Estimated by a model fitted to DFT

Bi(01-12)/Ag2BaSnSe4(001) junction by surrogate r²SCAN+rVV10 (remark: this method failed a lab check: work of separation) => ideal work of separation (W_sep) 0.3 J/m^2
C2/m TaTe2(20-1) on Pm-3m Fe4N(111) by surrogate r²SCAN+rVV10 => ideal work of separation (W_sep) 1.7 J/m^2
PdCu3(110)/CoSi(110) junction by surrogate r²SCAN+rVV10 => ideal work of separation (W_sep) 3.6 J/m^2
Bi2Ru2O7(111)/rhombohedral InSe(0001) junction by surrogate r²SCAN+rVV10 (remark: this method failed a lab check: work of separation) => ideal work of separation (W_sep) 0.4 J/m^2
NdMg2(111)/Ta2GaC(0001) junction by surrogate r²SCAN+rVV10 => ideal work of separation (W_sep) 3.2 J/m^2
PtSn(10-10)/FeNi3(110) junction by surrogate r²SCAN+rVV10 => ideal work of separation (W_sep) 2.8 J/m^2
Pm-3m HoHg(100) on Pbca HfO2(010) by surrogate r²SCAN+rVV10 (remark: this method failed a lab check: work of separation) => ideal work of separation (W_sep) 2.9 J/m^2
InSe(0001) (P6_3/mmc)/Sr4P2O(110) junction by surrogate r²SCAN+rVV10 => ideal work of separation (W_sep) 0.5 J/m^2
P4mm BaTiO3(210) on P4mm PbTiO3(210) by surrogate r²SCAN+rVV10 => ideal work of separation (W_sep) 3.1 J/m^2
P63mc CdS(11-20) on P-421m BaS3(100) by surrogate r²SCAN+rVV10 => ideal work of separation (W_sep) 0.4 J/m^2
Ta5Ge3(110)/Ta2Ni(110) junction by surrogate r²SCAN+rVV10 => ideal work of separation (W_sep) 5 J/m^2
P213 CoSi(100) on P21/c Ag2SiS3(001) by surrogate r²SCAN+rVV10 (remark: this method failed a lab check: work of separation) => ideal work of separation (W_sep) 1.1 J/m^2
Fd-3m YPt2(110) on P213 FeSi(110) by surrogate r²SCAN+rVV10 (remark: this method failed a lab check: work of separation) => ideal work of separation (W_sep) 3.2 J/m^2
Pnma SrHfO3(010) on I-4 ZnGa2Se4(001) by surrogate r²SCAN+rVV10 => ideal work of separation (W_sep) 1.3 J/m^2
Fm-3m NdS(100) on I-42d CuGaSe2(110) by surrogate r²SCAN+rVV10 (remark: this method failed a lab check: work of separation) => ideal work of separation (W_sep) 1 J/m^2
P213 RhSi(110) on I4mm BaSrTi2O6(100) [perovskite (110)] by surrogate r²SCAN+rVV10 (remark: this method failed a lab check: work of separation) => ideal work of separation (W_sep) 1.4 J/m^2